Values estimated by a neural network for known or invented materials (not simulated directly).

We ran ML-r²SCAN+rVV10 on Pd₃Sn (100) on CuGaSe₂ (101) (remark: this method failed a lab check) and found that its work of separation is 1.8 J/m².